# Predictions of a model fitted to DFT for possibly hypothetical materials (not calculations)

In₆C₂O₃V (Pbam) | ML-DFT (r2SCAN) | shear modulus of elasticity 43 GPa
Nb(110) on W2C(101) (ζ-Fe2N structure) | ML-r2SCAN+rVV10 (remark: this method failed a lab check) | W_sep 4.8 J m⁻²
FeSi-structured CoSi(001)–Rh(001) interface | ML-r2SCAN+rVV10 (remark: this method failed a lab check) | W_sep 4.8 J m⁻²
amorphous Zr94Si6 oxynitride with 48% N | ML-r2SCAN with HSE06's shift (remark: a learned potential made the glass; this method failed a lab check) | estimated E_g (Tauc) 3.1 eV
CaVP₂O₇ (P2₁/c), at 300 kelvin | ML-r2SCAN+U | isotopically pure κ_ph 3.2 W m-1 K-1
LaSe (Fm-3m), neutral La vacancy, La-rich | ML-r2SCAN+rVV10 | formation enthalpy 2.0 eV
laurionite-type Ba(OH)I, N substitutional on O | ML-hybrid DFT (HSE06) (remark: further charges may be stable) | (0/1−) CTL above the VBM 2.8 eV
BaNiF₆(10-10) on an YPO₄(110) substrate | ML-r2SCAN+rVV10 with HSE06 band edges | valence-band offset (BaNiF₆ minus YPO₄) -2.1 eV
KTaO₃/K₀.₅Na₀.₅Ta₀.₇₅Nb₀.₂₅O₃, coherently strained to (001)-oriented LaScO₃ | an ML model of a dielectric-dependent hybrid + SOC (remark: this method failed a lab check) | conduction-band offset (K₀.₅Na₀.₅Ta₀.₇₅Nb₀.₂₅O₃ minus KTaO₃) -0.1 eV
Cu2B2O5 (P-1) | ML-DFT (r2SCAN) | average linear thermal expansivity at T = 300 K 8 ×10⁻⁶ K⁻¹
amorphous Ti47Si43Zr10 oxide | ML-r2SCAN+rVV10 (remark: a learned potential made the glass) | E-modulus 83 GPa
β-(Al₀.₂₅Ga₀.₇₅)₂O₃/β-(Al₀.₆₂₅Ga₀.₃₇₅)₂O₃, coherently strained to (001)-oriented β-Ga₂O₃ | an ML model of a dielectric-dependent hybrid + SOC (remark: this method failed a lab check) | valence-band offset (β-Al₀.₅Ga₁.₅O₃ minus β-Al₁.₂₅Ga₀.₇₅O₃) 0.2 eV